A fitted model's guesses for real and hypothetical materials

the In0.375Al0.1875Ga0.4375As/InAs heterojunction grown on AlAs0.5625Sb0.4375(001) was studied in ML-HSE06+SOC (remark: this method failed a lab check), where its VBO (In0.375Al0.1875Ga0.4375As − InAs) equals -0.19 eV.
the AlP0.125As0.875/In0.0625Al0.1875Ga0.75Sb heterojunction grown on GaAs(001) was studied in ML-HSE06+SOC (remark: this method failed a lab check), where its VBO (AlAs0.875P0.125 − In0.0625Al0.1875Ga0.75Sb) equals -1.73 eV.
the Ga0.4375In0.5625As/AlSb heterojunction grown on InAs(001) was studied in ML-HSE06+SOC (remark: this method failed a lab check), where its VBO (In0.5625Ga0.4375As − AlSb) equals -0.08 eV.
Within ML-HSE06+SOC, the Ga0.5625In0.4375P/Ga0.1875Al0.8125As heterojunction grown on In0.125Ga0.875P(110) (remark: this method failed a lab check) is found to have a VBO (In0.4375Ga0.5625P − Al0.8125Ga0.1875As) of -0.05 eV.
the GaSb0.1875As0.8125/GaSb0.375As0.625 heterojunction grown on GaAs(001) was studied in ML-HSE06+SOC (remark: this method failed a lab check), where its VBO (GaAs0.8125Sb0.1875 − GaAs0.625Sb0.375) equals -0.25 eV.
Within ML-HSE06+SOC, the Cd0.3125Hg0.6875Se/Ga0.6875Al0.3125Sb heterojunction grown on InAs(001) (remark: this method failed a lab check) is found to have a VBO (Hg0.6875Cd0.3125Se − Al0.3125Ga0.6875Sb) of -0.73 eV.
the Al0.5625In0.4375As/Cd0.25Mg0.75S0.3125Se0.6875 heterojunction grown on In0.1875Al0.8125P(001) was studied in ML-HSE06+SOC (remark: this method failed a lab check), where its VBO (In0.4375Al0.5625As − Cd0.25Mg0.75S0.3125Se0.6875) equals 1.49 eV.
the Ga0.3125In0.6875As/AlSb0.5625P0.4375 heterojunction grown on In0.625Al0.375As(001) was studied in ML-HSE06+SOC (remark: this method failed a lab check), where its VBO (In0.6875Ga0.3125As − AlP0.4375Sb0.5625) equals 0.06 eV.
Within ML-HSE06+SOC, the Ga0.4375In0.5625As/In0.25Al0.6875Ga0.0625As0.5625Sb0.4375 heterojunction grown on InP(001) (remark: this method failed a lab check) is found to have a VBO (In0.5625Ga0.4375As − In0.25Al0.6875Ga0.0625As0.5625Sb0.4375) of -0.13 eV.
Within ML-HSE06+SOC, the GaSb0.875As0.125/Ga0.8125Al0.1875Sb heterojunction grown on AlAs0.25Sb0.75(001) (remark: this method failed a lab check) is found to have a VBO (GaAs0.125Sb0.875 − Al0.1875Ga0.8125Sb) of -0.01 eV.
the In0.125Al0.125Ga0.75As0.4375Sb0.5625/GaSb heterojunction grown on InP(001) was studied in ML-HSE06+SOC (remark: this method failed a lab check), where its VBO (In0.125Al0.125Ga0.75As0.4375Sb0.5625 − GaSb) equals -0.41 eV.
Within ML-HSE06+SOC, the Zn0.25Mg0.75S0.625Te0.375/Cd0.4375Zn0.5625Te heterojunction grown on InP(001) (remark: this method failed a lab check) is found to have a VBO (Zn0.25Mg0.75S0.625Te0.375 − Zn0.5625Cd0.4375Te) of -1.06 eV.
Al0.5625Ga0.4375P/AlAs0.125P0.875 on GaAs(110) was studied in ML-HSE06+SOC (remark: this method failed a lab check), where its VBO (Al0.5625Ga0.4375P − AlAs0.125P0.875) equals 0.20 eV.
Within ML-HSE06+SOC, GaAs0.875Sb0.125/In0.25Al0.75P on In0.375Ga0.625P(001) (remark: this method failed a lab check) is found to have a VBO (GaAs0.875Sb0.125 − In0.25Al0.75P) of 1.15 eV.
the MgS/GaP0.5625As0.4375 heterojunction grown on GaAs(001) was studied in ML-HSE06+SOC (remark: this method failed a lab check), where its VBO (MgS − GaAs0.4375P0.5625) equals -2.27 eV.
Within ML-HSE06+SOC, the ZnO/In0.125Al0.625Ga0.25N heterojunction grown on GaN(0001) (remark: this method failed a lab check) is found to have a VBO (ZnO − In0.125Al0.625Ga0.25N) of 0.36 eV.